Surrogate-model predictions

Task: estimate the ML-r2SCAN+rVV10 result for monoclinic niobium diarsenide (001)/full-Heusler Co2FeAl(110).
Answer: work of separation W_sep 3.45 J m⁻²